Surrogate-model predictions for possibly hypothetical materials (not first-principles results)

orthorhombic Pd3Te2 (021) on an orthorhombic ZnSb (100) substrate | ML-r2SCAN+rVV10 with HSE06 band edges (remark: this method failed a lab check) | φBp: 0.04 eV
RaCr2RuW2O11 (C2/m) | ML-r2SCAN+U | maximum local magnetic moment: 2.46 Bohr magnetons